Estimated by a model fitted to DFT

| formula | symmetry | case | theory | result |
|---|---|---|---|---|
| silicon | - | Cl_Si-Sn_Si pair | ML-predicted HSE06 | neutral binding energy 0.49 eV |
| zinc-blende BAs | - | complex of substitutional F on the As site and the B vacancy at nearest-neighbour separation | ML-predicted HSE06 | binding energy (positive if they attract) (F_As(+1) + v_B(0) → F_As–v_B(+1)) 2.69 eV |
| 4H-SiC | - | single Ti atom replacing Si and one Ge atom in place of a host C atom side by side | ML-predicted HSE06 | binding energy at E_F = the valence band's top 0.54 eV |
| beta-Ga2O3 | C2/m | one Mo atom in place of a host Ga atom paired with a single Co interstitial at nearest-neighbour distance | estimated HSE06 | binding energy (positive if they attract) (Mo_Ga(+1) + Co_i(+1) → Mo_Ga–Co_i(+2)) -0.34 eV |
| zinc-blende ZnSe | F-43m | 1NN complex of substitutional Mo on the Zn site with Mn occupying one Zn site | estimated HSE06 | complex binding energy for total charge +1 0.33 eV |
| monoclinic HfO2 | - | C_O substitutional defect adjacent to an interstitial Be atom | ML-HSE06 | charge-conserving binding energy for C_O(0) + Be_i(+2) → C_O–Be_i(+2) 1.3 eV |
| alpha-quartz SiO2 | P3221 | Ca_Si-V_O pair | ML-estimated HSE06 | binding energy (positive if they attract) (Ca_Si(-2) + v_O(0) → Ca_Si–v_O(-2)) 0.92 eV |
| wurtzite AlN | P63mc | complex of Li replacing an Al atom and a Na atom at an interstitial site | ML-predicted HSE06 | complex binding energy for total charge -1 1.94 eV |
| crystalline InGaZnO4, with Ga and Zn ordered in rows | - | Re_In substitution beside Li on the Zn site | ML-estimated HSE06 | binding energy of the neutral pair 2.71 eV |
| beta-Si3N4 | - | Y atom occupying a Si site beside a Mn atom occupying a Si site | ML-predicted HSE06 | energy lowering upon pairing, Mn_Si(+1) + Y_Si(-1) → Mn_Si–Y_Si(0) 0.94 eV |
| monoclinic ZrO2 | P21/c | Mn_Zr substitution paired with a Li_i interstitial | ML-estimated HSE06 | binding energy evaluated at mid-gap 0.69 eV |
| Hf0.5Zr0.5O2 in hafnia's polar orthorhombic form, with Hf and Zr in alternate (001) planes | - | F_O substitution next to zinc on the hafnium site | estimated HSE06 | binding energy for all-neutral constituents 4.85 eV |
| diamond-cubic Ge | Fd-3m | Cu interstitial beside a B atom occupying a Ge site | estimated HSE06 | binding energy evaluated at mid-gap 0.39 eV |
| bixbyite In2O3 | - | one F atom in place of a host O atom adjacent to Co at an interstitial site | ML-estimated HSE06 | binding energy for E_F pinned at the host's own trapped hole's level -1.32 eV |
| cuprite (Cu2O) | - | Fe on Cu's site next to Li on Cu's site | ML-estimated HSE06 | energy released by the reaction Fe_Cu(0) + Li_Cu(0) → Fe_Cu–Li_Cu(0) 0.09 eV |
| α-SnO | - | first-neighbour pair formed by Ti occupying one Sn site and the F-on-O substitution | estimated HSE06 | neutral-state association energy 0.01 eV |
| rutile TiO2 | P42/mnm | Si substituting for Ti as a nearest neighbour of the P_O substitutional defect | ML-HSE06 | binding energy of the +3 complex 1.13 eV |
| rhombohedral LaAlO3 | - | Lu substituting for La paired with Y substituting for La | ML-HSE06 | binding energy of the pair in charge state +1 0.02 eV |
| cubic Y2O3 | Ia-3 | substitutional Li on the Y site next to Al on the Y sublattice | ML-HSE06 | fixed-charge binding energy (q = +1) 1.33 eV |
| fluorite CaF2 | - | P replacing a F atom beside K substituting for Ca | ML-predicted HSE06 | binding energy for E_F pinned at the conduction band's bottom -0.56 eV |
| B4 ZnO | - | F_O-Ga_O complex | surrogate HSE06 | binding energy for F_O(+1) + Ga_O(-1) → F_O–Ga_O(0) 0.7 eV |
| rock-salt MgO | - | nearest-neighbor pair of I replacing an O atom and a C atom occupying a Mg site | ML-predicted HSE06 | energy released by the reaction C_Mg(-1) + I_O(+1) → C_Mg–I_O(0) 2.56 eV |
| hexagonal GaN | - | La_Ga-Sc_Ga complex | estimated HSE06 | reaction energy gain for La_Ga(0) + Sc_Ga(0) → La_Ga–Sc_Ga(0) 0.03 eV |
| 2H-WSe2 | - | In on W's site next to a vacancy of W | estimated HSE06 | defect-pair binding energy for In_W(-1) + v_W(0) → In_W–v_W(-1) 0.97 eV |
| wurtzite BeO | - | vacancy of Be next to interstitial C | ML-HSE06 | binding energy associated with v_Be(-1) + C_i(+2) → v_Be–C_i(+1) 5.25 eV |
| diamond | - | O_C-Ni_i complex | ML-HSE06 | stabilization energy of the pair in O_C(0) + Ni_i(+1) → O_C–Ni_i(+1) 2.35 eV |
| zinc-blende SiGe | - | Zr_Si-V_Ge complex, an ordered alloy | ML-predicted HSE06 | association energy for Zr_Si(0) + v_Ge(-2) → Zr_Si–v_Ge(-2) 1.57 eV |
| zinc-blende GaSb | - | tellurium at an antimony site beside copper substituting for gallium | estimated HSE06 | binding energy (positive if they attract) (Cu_Ga(-2) + Te_Sb(+1) → Cu_Ga–Te_Sb(-1)) 0.7 eV |
| zinc-blende GaAs | - | one Mn atom in place of a host Ga atom in the first coordination shell of Sn at a site normally held by Ga | surrogate HSE06 | binding energy (positive if they attract) (between neutral defects) 1.32 eV |
| quartz-type GeO2 | - | Sr_Ge-Na_i complex | ML-HSE06 | neutral-state association energy 4.77 eV |
| bulk 2H-MoS2 | - | Cl_S-W_Mo pair | surrogate HSE06 | reaction energy gain for Cl_S(+1) + W_Mo(0) → Cl_S–W_Mo(+1) -0.01 eV |
| CuAu-I ordered InGaAs2 | P-4m2 | single H interstitial directly beside the Be_In substitutional defect, an ordered alloy | estimated HSE06 | pair binding energy (Be_In(-1) + H_i(+1) → Be_In–H_i(0)) 0.75 eV |